Estimated by a model fitted to DFT

crystal & functional & remark & work of separation [J/m²] \\
\hline
Fe₂B(101) covered by Cu₃Sn(001) & surrogate r2SCAN+rVV10 & - & 2.61 \\
P63/mmc Tl(10-10) on Fm-3m CaO(100) & surrogate r2SCAN+rVV10 & this method failed a lab check: work of separation & 0.47 \\
Ni(111) on top of TiO₂(110) (rutile structure) & surrogate r2SCAN+rVV10 & this method failed a lab check: a work of adhesion's change between two substrates & 1.49 \\
Ru₅Si₃(010) covered by AuSn₄(001) & surrogate r2SCAN+rVV10 & - & 2.32 \\
trigonal GeO₂(101̄0) covered by CdP₂(110) & surrogate r2SCAN+rVV10 & - & 1.6 \\
NiS(112̄0) covered by MoP(101̄0) & surrogate r2SCAN+rVV10 & - & 1.55 \\
PrOI(001) covered by ZnIn₂Te₄(100) & surrogate r2SCAN+rVV10 & - & 0.15 \\
ScSi(010) covered by In(001) & surrogate r2SCAN+rVV10 & - & 1.47 \\
PrOBr(001) covered by YSe(100) & surrogate r2SCAN+rVV10 & this method failed a lab check: work of separation & 0.65 \\
Cmcm ZrGe2(010) on P4/mmm MnIr(101) & surrogate r2SCAN+rVV10 & - & 3.53 \\
Pa-3 ZnSe2(110) on R-3m Sr2NI(10-14) & surrogate r2SCAN+rVV10 & - & 0.82 \\
Ag₂F(101̄0) covered by AuSn₄(010) & surrogate r2SCAN+rVV10 & - & 1.08 \\
I4/mmm In(101) on I-4 Zr3Te(110) & surrogate r2SCAN+rVV10 & - & 3.01 \\
ZnGeO₃(0001) covered by PdCoO₂(011̄5) & surrogate r2SCAN+rVV10 & this method failed a lab check: work of separation & 1.17 \\
Bi₂O₂Te(103) covered by Ti₃AlC(100) & surrogate r2SCAN+rVV10 & this method failed a lab check: work of separation & 2.52 \\
HfGe₂(010) covered by SrMg(100) & surrogate r2SCAN+rVV10 & - & 2.04 \\
YNi₂(110) covered by W₅Si₃(110) & surrogate r2SCAN+rVV10 & - & 4.42 \\
P4/mbm Ta3B2(111) on Fm-3m Pt(100) & surrogate r2SCAN+rVV10 & - & 5.91 \\
trigonal SiO₂(101̄1) covered by HoRh(110) & surrogate r2SCAN+rVV10 & this method failed a lab check: work of separation & 3.17 \\
Nb(110) on MgO(110) (rock salt structure) & surrogate r2SCAN+rVV10 & this method failed a lab check: a work of adhesion's change between two substrates & 2.1 \\
P63/mmc Cr2AlC(0001) on C2/m Nb6C5(11-1) & surrogate r2SCAN+rVV10 & - & 4.13 \\
Mg₂Sn(110) covered by TiAl(110) & surrogate r2SCAN+rVV10 & this method failed a lab check: work of separation & 1.62 \\
Ir(001) on top of PbF₂(111) (fluorite structure) & surrogate r2SCAN+rVV10 & this method failed a lab check: a work of adhesion's change between two substrates & 1.03 \\
Hf₅Ge₃(0001) covered by Co₂B(101) & surrogate r2SCAN+rVV10 & - & 3.72 \\